Surrogate-model predictions

Q: What does estimated HSE06 give for Ti on Hf's site next to interstitial Na in monoclinic HfO2 in P21/c?
A: The association energy for Ti_Hf(-1) + Na_i(+1) → Ti_Hf–Na_i(0) is 0.75 eV.

Task: estimate the estimated HSE06 result for P on Si's site next to interstitial Ni in zinc-blende SiGe in F-43m (an ordered alloy).
Answer: Fermi-level-dependent binding energy at the conduction band's bottom 0.1 eV

Task: estimate the ML-HSE06 result for the H_i-N_i complex in alpha-Ge.
Answer: neutral complex dissociation energy 2.36 eV

Q: What does ML-predicted HSE06 give for a nearest-neighbor pair of a Ni atom at an interstitial site and La at an In site in ZB InP?
A: The neutral complex dissociation energy is 0.16 eV.

Q: What does ML-estimated HSE06 give for Sn substituting for Al and the Mn interstitial side by side in sapphire (Al2O3)?
A: The energy released by the reaction Sn_Al(+1) + Mn_i(+3) → Sn_Al–Mn_i(+4) is -1.34 eV.

Q: What does ML-predicted HSE06 give for Mg substituting for Y next to Zn replacing an Y atom in cubic Y2O3 in Ia-3?
A: The binding energy for E_F pinned at the conduction band's bottom is -0.49 eV.

Task: estimate the surrogate HSE06 result for substitutional calcium on the hafnium sublattice paired with scandium at a hafnium site in HfZrO4 in Pc (an ordered alloy).
Answer: binding energy, neutral complex from neutral partners 0.77 eV

Task: estimate the ML-HSE06 result for Br on Si's site next to P on Si's site in 4H-SiC in P63mc.
Answer: binding energy (positive if they attract) (Br_Si(-1) + P_Si(+1) → Br_Si–P_Si(0)) 0.79 eV

Q: What does surrogate HSE06 give for a Fe_Ga substitution next to a Be interstitial in β-Ga2O3 in C2/m?
A: The pair binding energy (Fe_Ga(0) + Be_i(+2) → Fe_Ga–Be_i(+2)) is 0.01 eV.

Q: What does ML-estimated HSE06 give for C on Si's site next to Ga on O's site in alpha-quartz SiO2 in P3221?
A: The binding energy (positive if they attract) (Fermi level at mid-gap) is 2.87 eV.

Q: What does estimated HSE06 give for substitutional Ta on the Ga sublattice beside a Sn_Ga substitution in wurtzite GaN?
A: The binding energy of the complex formed via Sn_Ga(+1) + Ta_Ga(0) → Sn_Ga–Ta_Ga(+1) is 0.15 eV.

Q: What does ML-HSE06 give for the Si_Ca-Y_Ca complex in cubic CaF2?
A: The neutral binding energy is 1.19 eV.

Q: What does estimated HSE06 give for a complex of selenium at a silicon site and a cobalt atom at an interstitial site in c-Si?
A: The E_B (neutral) is 0.63 eV.

Task: estimate the ML-estimated HSE06 result for Br on O's site next to a vacancy of Zn in wurtzite ZnO.
Answer: stabilization energy of the pair in Br_O(+1) + v_Zn(+1) → Br_O–v_Zn(+2) 1.64 eV

Q: What does ML-estimated HSE06 give for the Fe_Al substitutional defect paired with Fe at a site normally held by Al at nearest-neighbour distance in wurtzite AlN?
A: The binding energy (positive if they attract) (Fe_Al(0) + Fe_Al(0) → Fe_Al–Fe_Al(0)) is 0.2 eV.

Q: What does estimated HSE06 give for the Fe_In substitutional defect next to the P_Zn substitutional defect in crystalline InGaZnO4, with Ga and Zn ordered in rows?
A: The pair binding energy at total charge +2 is 0.67 eV.

Task: estimate the ML-HSE06 result for the Al_Ge-P_O complex in argutite (GeO2).
Answer: complex binding energy, Al_Ge(-1) + P_O(+5) → Al_Ge–P_O(+4) 2.51 eV

Q: What does surrogate HSE06 give for an interstitial Cu atom as a nearest neighbour of the Ni interstitial in wurtzite BeO in P63mc?
A: The binding energy (positive if they attract) (Cu_i(+1) + Ni_i(+2) → Cu_i–Ni_i(+3)) is -1.17 eV.

Q: What does ML-estimated HSE06 give for a nearest-neighbor pair of interstitial Fe and Ba substituting for Zr in monoclinic ZrO2?
A: The energy released by the reaction Ba_Zr(0) + Fe_i(+3) → Ba_Zr–Fe_i(+3) is 0.35 eV.

Task: estimate the ML-estimated HSE06 result for a single K interstitial as a nearest neighbour of a single C vacancy in C in Fd-3m.
Answer: binding energy (positive if they attract) (v_C(0) + K_i(+1) → v_C–K_i(+1)) 3.37 eV

Task: estimate the estimated HSE06 result for Te on the S sublattice immediately neighbouring substitutional Br on the S site in zinc-blende ZnS in F-43m.
Answer: neutral complex dissociation energy 0.06 eV

Q: What does estimated HSE06 give for the 1NN complex of P on the Te sublattice with interstitial Co in sphalerite-type CdTe?
A: The neutral binding energy is 2.09 eV.

Task: estimate the surrogate HSE06 result for a complex of Zn substituting for B and one Sc atom in place of a host B atom at nearest-neighbour separation in BN in F-43m.
Answer: energy lowering upon pairing, Sc_B(0) + Zn_B(0) → Sc_B–Zn_B(0) 0.22 eV

Q: What does surrogate HSE06 give for a complex of the arsenic vacancy and an O_i interstitial in CuAu-I ordered InGaAs2 in P-4m2 (an ordered alloy)?
A: The binding energy, neutral complex from neutral partners is 1.26 eV.